Estimated by a model fitted to DFT

## ordered Hf0.5Zr0.5O2 (Pc), Y-on-Zr substitution neighboring a Be-on-Zr substitution, ordered mixed crystal
ML-hybrid DFT (HSE06) results
remark: shallow levels aren't counted
E(+/0) - E_VBM: 0.8 eV